Surrogate-model predictions

{"formula": "polar orthorhombic hafnium dioxide", "sg": "Pca2₁", "case": "Si-for-Hf substitution complexed with a Sc-for-Hf substitution", "xc": "estimated HSE06", "remark": "shallow levels aren't counted", "(0/-) acceptor level above the valence band [eV]": 1.13}